Estimates, from a fitted model

# ML-estimated formation enthalpy [eV/atom]; ML-estimated indentation hardness [GPa]
Rh₂As, -0.47, 5.6
Ge₃S₅, -0.41, 1.0
Pt₂Bi, -0.16, 2.5
CrV₂Tb₂K₂O₁₂, -2.8, 4.0
NTi₀.₂Zr₀.₈, -1.9, 20
YSn, -0.9, 2.6
Li3MoN3, -0.70, 4.6
Li3AlSb2, -0.56, 3.5
Fe₃Sr₂Br₄Cl₆, -1.7, 1.1
Cl₄PrTl, -2.2, 0.56
Al₇O, -0.50, 4.0
Y0.3Al0.7H1.92, -0.26, 3.7
Ce₃O₄, -3.7, 7.3
Ag₃Si₁₁, 0.08, 6.1
ReNa₅N₄, -0.39, 2.5
Eu₂Ba₁₃, -0.04, 0.36
AuI₄Rb, -0.63, 0.70
TbNaF4, -4.0, 2.0
RhCo₃, -0.02, 1.7
Pb₂MgLi₂Br₁₂, -1.1, 0.66
ScLaS₃, -2.4, 3.1
Ni₃Li, -0.08, 2.3
SiCd₅, 0.04, 1.3
Co₃MnTm₂, -0.28, 6.0